Estimates, from a fitted model

Table. ML-estimated formation enthalpy per atom [eV atom⁻¹].
KNi<sub>2</sub>, 0.13
Rb<sub>12</sub>CaCd<sub>2</sub>PtO<sub>10</sub>, -1.5
NaZnN, -0.23
Fe<sub>0.21</sub>Cr<sub>1.79</sub>O<sub>3</sub>, -2.3
Sr7Al10, -0.27
Ni<sub>0.6</sub>Cr<sub>0.4</sub> (space group Fm-3m, No. 225), 0.01
GeS3Hg, -0.39
Fe2.5392Co0.2208Al0.07O4, -1.7
Ce<sub>2</sub>Eu, -0.06
Cd<sub>0.5</sub>Ni<sub>0.5</sub>O, -1.3
TbBrO, -3.3
Br5Pd, -0.22
CsIn<sub>3</sub>F<sub>10</sub>, -2.8
SrTe2, -1.3
Cs<sub>3</sub>HfFeCl<sub>9</sub>, -2.1
Tl<sub>2</sub>S<sub>3</sub>, -0.24
PbS<sub>0.3</sub>Se<sub>0.7</sub>, -0.50
SnICl, -0.8
Yb<sub>2</sub>PtO<sub>5</sub>, -2.6
MoC<sub>0.93</sub>Cu<sub>1.07</sub>, 0.05
La2Cr22Si13, -0.32
YIr<sub>3</sub>, -0.56
LiCu<sub>2</sub>Se<sub>2</sub>, -0.56
Cd<sub>0.9</sub>Ga<sub>0.1</sub>F<sub>2.1</sub>, -2.5
Cs3Na9Sb4, -0.53
HfIn<sub>6</sub>Te<sub>9</sub>Se<sub>2</sub>, -0.54
SrLi2S2, -1.9
Cs2SCl6, -1.2
AgPd<sub>2</sub>F<sub>5</sub>, -1.4
RbBrO<sub>2</sub>F<sub>2</sub>, -1.2
CdHN (space group F-43m, No. 216), 0.06
CdCr (space group Pm-3m, No. 221), 0.11